| Compound | Method | Remark | Work per unit area to separate the interface into two free surfaces [J/m^2] |
|---|---|---|---|
| P4/mmm TiAl(101) on I-42d ZnSiAs2(100) | ML-r²SCAN+rVV10 | this method failed a lab check | 1.92 |
| Ag2O(110) on top of bixbyite Ga2O3(110) | ML-r²SCAN+rVV10 | this method failed a lab check | 1.37 |
| MgSe(100) on top of CaPtF6(11-20) | ML-r²SCAN+rVV10 | this method failed a lab check | 0.99 |
| NdGa2(10-11) on top of body-centered cubic W(100), lattice match 4 | ML-r²SCAN+rVV10 | this method failed a lab check | 3.60 |
| GaAsO4(0001) on top of BaSi2O5(100) | ML-r²SCAN+rVV10 | this method failed a lab check | 1.19 |
| Cu2ZnGeTe4(100) on top of rhombohedral Al2O3(01-12), lattice match 2 | ML-r²SCAN+rVV10 | this method failed a lab check | 0.39 |
| Bi2TeO6(010) on top of Ba5Sb4(100) | ML-r²SCAN+rVV10 | this method failed a lab check | 1.87 |
| ScNi2(111) on top of CdZnTe2(112) [zincblende (110)] | ML-r²SCAN+rVV10 | this method failed a lab check | 1.98 |
| V2MoO8(010) on top of orthorhombic perovskite BaTiO3(010) | ML-r²SCAN+rVV10 | this method failed a lab check | 2.00 |
| CrO2(110) on top of BaSiN2(010) | ML-r²SCAN+rVV10 | this method failed a lab check | 1.31 |
| Fm-3m NiSi2(110) on Pmc21 AlGaN2(110) [wurtzite (10-10)], fit 2 | ML-r²SCAN+rVV10 | this method failed a lab check | 1.93 |
| ZrSiS(001) on top of Bi2GeO5(100) | ML-r²SCAN+rVV10 | this method failed a lab check | 0.70 |